amorphous Tm2O3 on SiGe by ML-r2SCAN with hybrid band edges (remark: a learned potential made the glass; this method failed a lab check; 4f levels left out) -> electron barrier 2.0 eV
interface between a-Tm$_{0.6}$Zr$_{0.4}$O$_{1.7}$ and 4H-SiC by ML-r2SCAN with hybrid band edges (remark: a learned potential made the glass; this method failed a lab check; 4f levels left out) -> electron barrier 0.3 eV
interface between a-Ga$_{0.6}$Al$_{0.4}$O$_{1.5}$ and Ge by ML-r2SCAN with hybrid band edges (remark: a learned potential made the glass; this method failed a lab check) -> electron barrier 1.0 eV
interface between a-Zr$_{0.6}$Ta$_{0.4}$O$_{2.2}$ and monolayer MoS$_{2}$ by ML-r2SCAN with hybrid band edges (remark: a learned potential made the glass; this method failed a lab check) -> electron barrier 1.5 eV
interface between a-Zr$_{0.8}$Si$_{0.2}$O$_{1.71}$N$_{0.19}$ and 4H-SiC by ML-r2SCAN with hybrid band edges (remark: a learned potential made the glass; this method failed a lab check) -> electron barrier 0.5 eV
amorphous Sr0.6B0.4O0.73N0.31 on GaN by ML-r2SCAN with hybrid band edges (remark: a learned potential made the glass; this method failed a lab check) -> electron barrier 1.5 eV
amorphous Ga0.9Si0.1O1.13N0.28 on GaAs by ML-r2SCAN with hybrid band edges (remark: a learned potential made the glass; this method failed a lab check) -> electron barrier 0.1 eV
interface between a-La$_{0.9}$Ca$_{0.1}$O$_{1.24}$N$_{0.14}$ and Ge by ML-r2SCAN with hybrid band edges (remark: a learned potential made the glass; this method failed a lab check) -> electron barrier 2.0 eV
amorphous Sc0.8Ti0.2O1.37N0.15 on GaN by ML-r2SCAN with hybrid band edges (remark: a learned potential made the glass; this method failed a lab check) -> electron barrier 1.2 eV
interface between a-Pr$_{0.6}$Lu$_{0.4}$O$_{1.9}$ and 4H-SiC by ML-r2SCAN with hybrid band edges (remark: a learned potential made the glass; this method failed a lab check; 4f levels left out) -> electron barrier 0.1 eV
interface between a-Sc$_{0.7}$Ti$_{0.3}$O$_{1.2}$N$_{0.3}$ and monolayer WSe$_{2}$ by ML-r2SCAN with hybrid band edges (remark: a learned potential made the glass; this method failed a lab check) -> electron barrier 1.1 eV
interface between a-Ga$_{0.7}$La$_{0.3}$O$_{1.09}$N$_{0.27}$ and 4H-SiC by ML-r2SCAN with hybrid band edges (remark: a learned potential made the glass; this method failed a lab check) -> electron barrier -0.4 eV
amorphous Hf0.7Nb0.3O1.84N0.2 on monolayer WSe2 by ML-r2SCAN with hybrid band edges (remark: a learned potential made the glass; this method failed a lab check) -> electron barrier 0.4 eV
interface between a-Al$_{0.5}$Ba$_{0.5}$O$_{0.76}$N$_{0.33}$ and monolayer WS$_{2}$ by ML-r2SCAN with hybrid band edges (remark: a learned potential made the glass; this method failed a lab check) -> electron barrier 2.2 eV
amorphous Zr0.8Al0.2O1.9 on Ge by ML-r2SCAN with hybrid band edges (remark: a learned potential made the glass; this method failed a lab check) -> electron barrier 2.3 eV
interface between a-CaHfO$_{3}$ and InGaAs$_{2}$ by ML-r2SCAN with hybrid band edges (remark: a learned potential made the glass; this method failed a lab check) -> electron barrier 2.9 eV
interface between a-LuTaO$_{4}$ and InAs by ML-r2SCAN with hybrid band edges (remark: a learned potential made the glass; this method failed a lab check) -> electron barrier 3.1 eV
interface between a-Y$_{0.8}$Ta$_{0.2}$O$_{1.7}$ and AlGaAs$_{2}$ by ML-r2SCAN with hybrid band edges (remark: a learned potential made the glass; this method failed a lab check) -> electron barrier 1.2 eV
interface between a-Si$_{0.8}$Al$_{0.2}$O$_{1.38}$N$_{0.35}$ and 4H-SiC by ML-r2SCAN with hybrid band edges (remark: a learned potential made the glass; this method failed a lab check) -> electron barrier 2.3 eV
interface between a-Hf$_{0.9}$Zr$_{0.1}$O$_{2}$ and GaAs by ML-r2SCAN with hybrid band edges (remark: a learned potential made the glass; this method failed a lab check) -> electron barrier 2.0 eV
interface between a-La$_{2}$Si$_{2}$O$_{7}$ and monolayer MoTe$_{2}$ by ML-r2SCAN with hybrid band edges (remark: a learned potential made the glass; this method failed a lab check) -> electron barrier 2.7 eV
interface between a-Hf$_{0.6}$Sc$_{0.4}$O$_{1.8}$ and monolayer WS$_{2}$ by ML-r2SCAN with hybrid band edges (remark: a learned potential made the glass; this method failed a lab check) -> electron barrier 2.1 eV
amorphous Sr0.5Ta0.5O1.07N0.46 on GaN by ML-r2SCAN with hybrid band edges (remark: a learned potential made the glass; this method failed a lab check) -> electron barrier 1.5 eV
amorphous Ti0.8La0.2O1.9 on InAs by ML-r2SCAN with hybrid band edges (remark: a learned potential made the glass; this method failed a lab check) -> electron barrier 2.2 eV